ML estimates for materials that may not exist.

ML-r²SCAN run on amorphous W0.66Y0.34 alloy (remark: a learned potential made the glass) finished: volumetric mass density = 11.83 g/cc
ML-r²SCAN+rVV10 run on amorphous niobium germanium oxynitride (Nb0.56Ge0.44O1.493N0.525) (remark: a learned potential made the glass) finished: volumetric mass density = 4.60 g/cc
ML-r²SCAN+rVV10 run on amorphous Si54Mg33B13 oxide (remark: a learned potential made the glass) finished: volumetric mass density = 2.51 g/cc
ML-r²SCAN run on amorphous Fe0.63Ni0.28Si0.09 alloy (remark: a learned potential made the glass) finished: volumetric mass density = 7.69 g/cc
ML-r²SCAN+rVV10 run on amorphous Ga56Ta44 oxynitride with 45% N (remark: a learned potential made the glass) finished: volumetric mass density = 7.13 g/cc
ML-r²SCAN+rVV10 run on amorphous Ni43Sr21Hf19Si17 oxide (remark: a learned potential made the glass) finished: volumetric mass density = 5.57 g/cc
ML-r²SCAN+rVV10 run on amorphous Al56Sr19Si13Sn12 oxide (remark: a learned potential made the glass) finished: volumetric mass density = 3.74 g/cc
ML-r²SCAN+rVV10 run on a-Ta0.74Si0.14Ti0.12Ox (remark: a learned potential made the glass) finished: volumetric mass density = 6.43 g/cc